Machine-learning estimates, not calculations

Compound; Theory; Remark; Ideal work of separation [J/m^2]
film of Fd-3m La2Hf2O7(110) on F-43m ZnS(110); estimated r2SCAN+rVV10; -; 0.79
film of Pm-3m TbZn(100) on Pnma IrGe(011); estimated r2SCAN+rVV10; -; 3.61
film of Pm-3m HoTl(110) on Fm-3m MgO(100); estimated r2SCAN+rVV10; this method failed a lab check: work of separation; 0.76
film of R-3m HgIn(10-14) on C2/m Ni3Sn4(20-1); estimated r2SCAN+rVV10; -; 1.82
film of Fm-3m NbN(100) on P6/mmm HfB2(10-11); estimated r2SCAN+rVV10; -; 3.01
film of P4/mmm FePt(001) on C2/m Ni3Sn4(20-1); estimated r2SCAN+rVV10; -; 3.49
film of Pnma Pt2Ge3(100) on Fm-3m SrF2(111); estimated r2SCAN+rVV10; this method failed a lab check: work of separation; 0.44
film of Pm-3m LuMg(100) on P6_3/mmc V2AlC(10-10); estimated r2SCAN+rVV10; -; 2.45
Ni(111) on Al-ended Nb2AlC(0001) (211 MAX structure); estimated r2SCAN+rVV10; this method has passed no lab check, and failed one on pairs that react; 4.54
P213 PtAl(111) on P-3m1 ZrSe2(0001); estimated r2SCAN+rVV10; this method failed a lab check: work of separation; 1.19
R-3m Bi(01-12) on Pnma Ca2Si(100); estimated r2SCAN+rVV10; this method failed a lab check: work of separation; 1.07
film of I4/mcm Zr2Ni(110) on Pm-3m TiRe(100); estimated r2SCAN+rVV10; -; 5.55
film of F-43m ScNiSb(110) on P6_3/mmc MoTe2(0001); estimated r2SCAN+rVV10; -; 0.72
film of Fm-3m HfN(100) on I4_1/amd HfSiO4(110); estimated r2SCAN+rVV10; this method failed a lab check: work of separation; 1.31
film of P4/mmm CuAu(110) on P6_3/mcm Sc5Si3(0001); estimated r2SCAN+rVV10; -; 3.28
film of Fm-3m K2Se(111) on Pbcm PbO(100); estimated r2SCAN+rVV10; -; 0.3
film of R-3m As(0001) on Fm-3m ThO2(111); estimated r2SCAN+rVV10; this method failed a lab check: work of separation; 0.72
TiAl(101) on TaN-ended Ta2N(−12−11) (ε-Fe2N structure); estimated r2SCAN+rVV10; this method has passed no lab check, and failed one on pairs that react; 3.89
film of I4/mmm NbGa3(101) on P6_3/mmc Co(10-10); estimated r2SCAN+rVV10; -; 3.32
Cmcm ScGe(001) on P42/mnm TaO2(110); estimated r2SCAN+rVV10; -; 1.68
film of P4/nmm ZrSiSe(001) on Pm-3m YbIn(110); estimated r2SCAN+rVV10; -; 1.08
film of I-42d ZnGeP2(110) on Pn-3m SiC2N4(110); estimated r2SCAN+rVV10; -; 0.38
I4/mmm In(101) on Fm-3m K2SiF6(111); estimated r2SCAN+rVV10; this method failed a lab check: work of separation; 0.19
Fm-3m VN(100) on Ima2 Ba2In2O5(100); estimated r2SCAN+rVV10; this method failed a lab check: work of separation; 2.07